Estimated by a model fitted to DFT

Formula; Symmetry; Case; Method; Remark; Result
anatase TiO2; -; Be_Ti-Li_Ti complex; ML-predicted HSE06; shallow levels aren't counted; E_C − ε(-1/-2) 2.16 eV
2H-MoS2; P63/mmc; Cl atom occupying a S site next to Mg substituting for Mo; ML-HSE06; shallow levels aren't counted; -1/-2 level, VBM-referenced 0.9 eV
wurtzite BeO; P63mc; 1NN complex of a single Ta atom replacing Be with the K_i defect; estimated HSE06; -; binding energy (attraction positive) for Ta_Be(+3) + K_i(+1) → Ta_Be–K_i(+4) -1.77 eV
wurtzite GaN; -; nearest-neighbour configuration of the Hf-on-Ga substitution and Li occupying one Ga site; ML-estimated HSE06; -; Fermi-level-dependent binding energy at mid-gap 1.19 eV